Neural-network predictions for real and hypothetical materials (not calculations)

We ran ML-DFT-r2SCAN on MgLu5N6 [C2/m] and found that its Debye velocity is 3.75 km s⁻¹.
We ran ML-DFT-r2SCAN on RbZrSe2 [R-3m] and found that its Debye velocity is 2.68 km s⁻¹.
We ran ML-DFT-r2SCAN on Ti6MoRh5 [Cmmm] and found that its Debye velocity is 3.03 km s⁻¹.
We ran ML-DFT-r2SCAN on YMn4Al8 [I4/mmm] and found that its Debye velocity is 4.80 km s⁻¹.
When C4H12N2NiO6S2 [P21/c] is calculated with ML-r2SCAN+rVV10, the Debye velocity is 2.82 km s⁻¹.
When Ti8Ga16Co4CuNi3 [P6_3/mmc] is calculated with ML-DFT-r2SCAN, the Debye velocity is 3.71 km s⁻¹.
We ran ML-DFT-r2SCAN on CrCa6Cu [P4/mmm] and found that its Debye velocity is 2.75 km s⁻¹.
When Dy2SiO4Se [Pbcm] is calculated with ML-DFT-r2SCAN, the Debye velocity is 3.37 km s⁻¹.
When Ti3W [P4/mmm] is calculated with ML-DFT-r2SCAN, the Debye velocity is 2.32 km s⁻¹.
When Ca4MgCu [F-43m] is calculated with ML-DFT-r2SCAN, the Debye velocity is 2.57 km s⁻¹.
We ran ML-DFT-r2SCAN on VFeSbPt4C16 [P4/mmm] and found that its Debye velocity is 3.86 km s⁻¹.
We ran ML-DFT-r2SCAN on NbZr2Zn [P4/mmm] and found that its Debye velocity is 2.36 km s⁻¹.
When Sr4Fe3In [Pmm2] is calculated with ML-DFT-r2SCAN, the Debye velocity is 2.08 km s⁻¹.
When BaAg2As2 [P2_1/m] is calculated with ML-DFT-r2SCAN, the Debye velocity is 2.12 km s⁻¹.
When La3Al [Pm-3m] is calculated with ML-DFT-r2SCAN, the Debye velocity is 2.08 km s⁻¹.
We ran ML-DFT-r2SCAN on Cu4AsP10 [R3m] and found that its Debye velocity is 3.94 km s⁻¹.
When TaIn3O [P4/mmm] is calculated with ML-DFT-r2SCAN, the Debye velocity is 1.94 km s⁻¹.
We ran ML-DFT-r2SCAN on Y7MgSc3CuSnPd6 [Pmmm] and found that its Debye velocity is 2.36 km s⁻¹.
When Pa2Ni9P [P-6m2] is calculated with ML-DFT-r2SCAN, the Debye velocity is 2.82 km s⁻¹.
We ran ML-r2SCAN+rVV10 on Sr6ZnBi2 [P-62m] and found that its Debye velocity is 1.99 km s⁻¹.
When Hf6Ta3Si4MoW [Cm] is calculated with ML-DFT-r2SCAN, the Debye velocity is 3.06 km s⁻¹.
We ran ML-DFT-r2SCAN on YRh4Ga3 [R-3m] and found that its Debye velocity is 2.78 km s⁻¹.
We ran ML-DFT-r2SCAN on Ba6PdAl5 [Cmmm] and found that its Debye velocity is 2.03 km s⁻¹.
We ran ML-DFT-r2SCAN on Cd6AuAl [I4/mmm] and found that its Debye velocity is 1.28 km s⁻¹.
We ran ML-r2SCAN+rVV10 on Sr9InGaAg6S14 [P21/c] and found that its Debye velocity is 2.70 km s⁻¹.
We ran ML-DFT-r2SCAN on SrSi2P [C2/m] and found that its Debye velocity is 3.76 km s⁻¹.
When EuCrSi4O10 [P4/ncc] is calculated with ML-r2SCAN+U, the Debye velocity is 3.72 km s⁻¹.
When Fe2Co2In7 [C2/m] is calculated with ML-DFT-r2SCAN, the Debye velocity is 2.44 km s⁻¹.
When Bi2RhAl3 [P6_3/mmc] is calculated with ML-DFT-r2SCAN, the Debye velocity is 2.08 km s⁻¹.
When Y2CoNbSi4 [Amm2] is calculated with ML-DFT-r2SCAN, the Debye velocity is 4.20 km s⁻¹.
When SrSi7P10 [P1] is calculated with ML-DFT-r2SCAN, the Debye velocity is 4.03 km s⁻¹.
When Na3Y(CO3)3 [Ama2] is calculated with ML-DFT-r2SCAN, the Debye velocity is 3.75 km s⁻¹.